{"formula": "orthorhombic In₅Ir₆Mn", "sg": "Cmmm, orthorhombic", "xc": "ML-r²SCAN", "shear modulus [GPa]": 81}